Surrogate-model predictions

Task: estimate the estimated HSE06 hybrid DFT result for Lu on Hf's site next to Na on Hf's site in HfZrO4 (space group Pc) (an ordered alloy).
Answer: binding energy Eb for EF at the CBM (positive means attraction) -0.43 eV

Task: estimate the surrogate r2SCAN meta-GGA result for Cl hopping between interstitial positions in tetragonal titanium dioxide (TiO₂) (space group I4₁/amd) (anatase, q = +3).
Answer: migration barrier 1.45 eV